Predictions of a model fitted to DFT for known or invented materials.

We ran ML-r2SCAN+rVV10 on a HfRu(110)/PbTe(110) stack, fit 2 (remark: this method failed a lab check) and found that its work of interfacial separation is 2.08 J/m².

We ran ML-r2SCAN+rVV10 on a W5Si3(100)/InGaO3(11-20) stack (remark: this method failed a lab check) and found that its work of interfacial separation is 2.02 J/m².